tetragonal Al9Cd4La3Ta2 (space group I4/mmm)
functional: ML-DFT-r2SCAN
T_Debye: 328 K